formula & space group & case & theory & remark & result \\
\hline
monoclinic BiPO$_3$ & C2 & at T = 300 K & ML-r2SCAN+rVV10 & - & isotopically pure lattice thermal conductivity 1.7 W/(m K) \\
hexagonal Ni$_2$Ga$_2$N$_2$(GaF$_4$)F$_3$ & P$\bar{6}$c2 & - & ML-r2SCAN+U+rVV10 & - & bulk modulus 90 GPa \\
WNi4 on 6H-SiC(000-1) & - & - & ML-r2SCAN meta-GGA & - & interface energy 1.3 J/m² \\
orthorhombic Ca$_3$ZnF$_8$ & C222 & - & ML-HSE06 hybrid DFT & - & predicted band gap 7.8 eV \\
MgTa3Nb2CuB3O19 & C2 & - & ML-HSE06 hybrid DFT & - & predicted band gap 3.6 eV \\
CaCu2Al5 & Immm & (103) surface & ML-r2SCAN meta-GGA & - & surface energy 1.1 J/m2 \\
tetragonal TiAl (101) on top of tetragonal Nb$_3$B$_2$ (100) & - & - & ML-r2SCAN+rVV10 & this method failed a lab check & work of separation 4.1 J/m² \\
monoclinic InSnSe$_4$ & P2/m & - & ML-r2SCAN meta-GGA & - & bulk modulus 26 GPa \\
orthorhombic Mg$_8$In$_2$Ga$_3$ & Cmmm & - & ML-r2SCAN meta-GGA & - & phonon-limited resistivity at 300 K 24 μΩ cm \\
Pm-3m Ti3AlC(100) on I41/amd YVO4(100) & - & - & ML-r2SCAN+rVV10 with HSE06 band edges & this method failed a lab check & electron barrier 0.4 eV \\
monoclinic Zr$_2$WC$_2$ & C2/m & - & ML-r2SCAN meta-GGA & - & bulk modulus 208 GPa \\
Cs3KPa4O12 & Pmmm & - & ML-r2SCAN meta-GGA & - & mean electron effective mass 11 m_e \\